{"compound": "a-Si0.65Mg0.35O0.842N0.538", "method": "ML-r2SCAN", "remark": "a learned potential made the glass", "formation energy per atom (ΔEf) [eV atom⁻¹]": -2.1}
{"compound": "Mg2TaO4", "space_group": "C2221", "method": "ML-r2SCAN", "shear modulus [GPa]": 84}
{"compound": "La4Zr3PO13", "space_group": "P-1", "method": "ML-r2SCAN+rVV10", "bulk modulus [GPa]": 132}
{"compound": "Mn8O15", "space_group": "Pmm2", "method": "ML-r2SCAN", "clamped-ion permittivity ε∞ computed with the r2SCAN functional": 8.0}
{"compound": "SrF2 (110) [Fm-3m] on Cu2ZnSnS4 (001) [I-4], lattice match 3", "method": "ML-r2SCAN+rVV10 with HSE06 band edges", "hole barrier from the film into the substrate [eV]": -4.7}
{"compound": "Pr12Cu6SiO8F27", "space_group": "P21/m", "method": "ML-r2SCAN", "shear modulus [GPa]": 35}
{"compound": "C17H15N5O2", "space_group": "P1", "method": "ML-r2SCAN+rVV10", "effective mass of electrons [m₀]": 8}
{"compound": "Na2Mg3H8", "space_group": "C2/m", "method": "ML-r2SCAN", "effective mass of holes [m₀]": 1.8}